Estimated by a model fitted to DFT

V (111)/PdAs2 (111)
functional: ML-r²SCAN+rVV10
work of separation W_sep: 5 J/m2

Ti3AlC (100)/NdZn (100)
functional: ML-r²SCAN+rVV10
work of separation W_sep: 2.8 J/m2

Im-3m Mo(111) on Im-3m W(110)
functional: ML-r²SCAN+rVV10
work of separation W_sep: 4.9 J/m2

P21/c LaTaO4(100) on Pm-3m RbCaF3(110)
functional: ML-r²SCAN+rVV10
work of separation W_sep: 0.8 J/m2

TmOI (001)/BaB2Se6 (001)
functional: ML-r²SCAN+rVV10
work of separation W_sep: 0.2 J/m2

β-Co (111)/ScRh3 (100)
functional: ML-r²SCAN+rVV10
work of separation W_sep: 4.2 J/m2

Pt5Se4 (001)/TaTe4 (100)
functional: ML-r²SCAN+rVV10
work of separation W_sep: 0.7 J/m2

Cr3C2 (001)/KMgH3 (100)
functional: ML-r²SCAN+rVV10
remark: this method failed a lab check: work of separation
work of separation W_sep: 1.1 J/m2